Calculated results with some random noise added

α-Al2O3, nitrogen in place of one oxygen atom by approximate HSE06 → +3/+2 level, VBM-referenced 0.77 eV
ferroelectric orthorhombic HfO2, nitrogen atom occupying an oxygen site next to scandium at a hafnium site by approximate HSE06 → thermodynamic 0/-2 level above the valence band 2.54 eV